Machine-learning estimates, not calculations

Crystal & Space group & Case & Theory & Result \\
\hline
SiC & P63mc & vacancy-mediated Re diffusion, 4H, on C's site, paired with a vacancy of C, charge -1 & ML-predicted r2SCAN & migration barrier 4.47 eV \\
ZrO2 & P21/c & diffusing Ru interstitials in the +2 charge state, monoclinic & surrogate r2SCAN & diffusion barrier 3.53 eV \\
C & - & interstitial Al atom in charge state 0, diamond-cubic & surrogate r2SCAN & migration barrier 1.51 eV \\
ZnO & P63mc & I migration by the interstitial mechanism, wurtzite, charge +1 & ML-predicted r2SCAN & hopping barrier for long-range diffusion 0.56 eV \\
In2O3 & Ia-3 & As_int, q = +1, bixbyite & ML-predicted HSE06 & diffusion barrier 1.23 eV \\
SrTiO3 & I4/mcm & interstitial P atoms with charge -1, tetragonal & ML-r2SCAN & activation energy for migration 1.23 eV \\
bixbyite Sc2O3 & - & Fe(i)(0) & ML-predicted r2SCAN & energy barrier for diffusion (excluding formation) 0.92 eV \\
Si & Fd-3m & Br interstitial, q = -1, diamond-cubic & ML-r2SCAN & migration barrier 1.14 eV \\
GaP & - & C on the P site paired with a P vacancy, q = +2, zinc-blende & surrogate r2SCAN & migration barrier 2.37 eV \\
InP & F-43m & +1 state of K_i, zinc-blende & ML-predicted r2SCAN & long-range migration barrier 1.17 eV \\
HfSiO4 & I41/amd & Mn in interstitial configuration in the +3 charge state, zircon-type & estimated r2SCAN & migration enthalpy 0.66 eV \\
Hf0.5Zr0.5O2 in hafnia's polar orthorhombic form, with Hf and Zr in alternate (001) planes & - & Ta on interstitial sites [+1] & ML-HSE06 & migration barrier 2.08 eV \\